Estimated by a model fitted to DFT

| formula | theory | remark | result |
|---|---|---|---|
| Pnma LaInO3(110) on R-3m Ba3As2O8(0001) | ML-r²SCAN+rVV10 | - | ideal work of separation (W_sep) 0.99 J/m² |
| ThN (111) [Fm-3m]/Nb3Sn (111) [Pm-3n] stack | ML-r²SCAN+rVV10 | - | ideal work of separation (W_sep) 3.01 J/m² |
| Pb (111) [Fm-3m]/LaZn5 (0001) [P6/mmm] stack | ML-r²SCAN+rVV10 | - | ideal work of separation (W_sep) 1.68 J/m² |
| V3B2 (201) [P4/mbm]/HoTl (100) [Pm-3m] stack | ML-r²SCAN+rVV10 | - | ideal work of separation (W_sep) 3.37 J/m² |
| C (0001) [P63/mmc]/W (110) [Pm-3n] stack | ML-r²SCAN+rVV10 | - | ideal work of separation (W_sep) 1.1 J/m² |
| Fm-3m ScSb(100) on Pm-3m TmIn3(100) | ML-r²SCAN+rVV10 | - | ideal work of separation (W_sep) 1.26 J/m² |
| NdCd (110) [Pm-3m]/ZnO (11-20) [P63mc] stack | ML-r²SCAN+rVV10 | this method failed a lab check: work of separation | ideal work of separation (W_sep) 2.22 J/m² |
| P6222 NbGe2(10-11) on R-3m KSmS2(0001) | ML-r²SCAN+rVV10 | this method failed a lab check: work of separation | ideal work of separation (W_sep) 0.32 J/m² |
| Fd-3m YRh2(110) on Fm-3m CaF2(110) | ML-r²SCAN+rVV10 | this method failed a lab check: work of separation | ideal work of separation (W_sep) 1.19 J/m² |
| GeTe (111) [Fm-3m]/KLaS2 (0001) [R-3m] stack | ML-r²SCAN+rVV10 | - | ideal work of separation (W_sep) 0.65 J/m² |
| MoC (10-10) [P-6m2]/Rh2P (111) [Fm-3m] stack | ML-r²SCAN+rVV10 | - | ideal work of separation (W_sep) 3.91 J/m² |
| TaNi2 (110) [I4/mmm]/HgF2 (111) [Fm-3m] stack | ML-r²SCAN+rVV10 | this method failed a lab check: work of separation | ideal work of separation (W_sep) 3.23 J/m² |
| TaN (100) [Fm-3m]/NiSb (10-10) [P63/mmc] stack | ML-r²SCAN+rVV10 | - | ideal work of separation (W_sep) 1.43 J/m² |
| C2/m Ni3Sn4(20-1) on P63mc InN(10-10) | ML-r²SCAN+rVV10 | this method failed a lab check: work of separation | ideal work of separation (W_sep) 1.76 J/m² |
| Y2BiO2 (103) [I4/mmm]/Sr2NI (10-14) [R-3m] stack | ML-r²SCAN+rVV10 | this method failed a lab check: work of separation | ideal work of separation (W_sep) 1.08 J/m² |
| Ta5Si3 (101) [I4/mcm]/Cu2SnTe3 (121) [Imm2] stack | ML-r²SCAN+rVV10 | - | ideal work of separation (W_sep) 2.61 J/m² |
| Cu3Au(111) on Si2N2O(110) (sinoite structure) | ML-r²SCAN+rVV10 | this method failed its lab check | separation work 1.7 J/m² |
| Ta2Se3 (10-1) [P21/m]/ScGe2 (021) [Cmcm] stack | ML-r²SCAN+rVV10 | - | ideal work of separation (W_sep) 0.59 J/m² |
| SrMg (111) [Pm-3m]/ScAlN2 (100) [Pmc21] [wurtzite (11-20)] stack | ML-r²SCAN+rVV10 | this method failed a lab check: work of separation | ideal work of separation (W_sep) 1.75 J/m² |
| Nb3Se4 (10-10) [P63/m]/ScAlO3 (100) [Pnma] stack | ML-r²SCAN+rVV10 | this method failed a lab check: work of separation | ideal work of separation (W_sep) 1.3 J/m² |
| NbC (100) [Fm-3m]/Pt (100) [Fm-3m] stack | ML-r²SCAN+rVV10 | - | ideal work of separation (W_sep) 3.42 J/m² |
| Cu (111) [Fm-3m]/YPt2 (100) [Fd-3m] stack | ML-r²SCAN+rVV10 | - | ideal work of separation (W_sep) 2.93 J/m² |
| Li(110) on Ga2O3(0001) (corundum structure) | ML-r²SCAN+rVV10 | this method failed a lab check: a work of adhesion's change between two substrates | separation work 2.57 J/m² |
| Cmcm ScSi(010) on P-3m1 Hf2N2S(0001) | ML-r²SCAN+rVV10 | this method failed a lab check: work of separation | ideal work of separation (W_sep) 1.55 J/m² |